According to ML-DFT-r2SCAN, Ti8AgPt2Au (R3m) has a plasma energy of 2.54 eV.